Task: estimate the ML-DFT (r2SCAN) result for ZnAlRhO$_4$ [Imma].
Answer: formation energy -2.0 eV/atom

Task: estimate the ML-r²SCAN+rVV10 result for the (001) Sr$_4$Hf$_3$S$_{10}$ surface [I4/mmm].
Answer: ionization energy 4.8 eV

Q: What does ML-r²SCAN+rVV10 give for Ba$_6$FePd$_2$ [C2/m]?
A: The ħω_p is 1.7 eV.

Q: What does ML-DFT (r2SCAN) give for ScPd$_2$Mg$_2$ [P-3m1]?
A: The resistivity ρ at 300 K is 10 micro-ohm cm.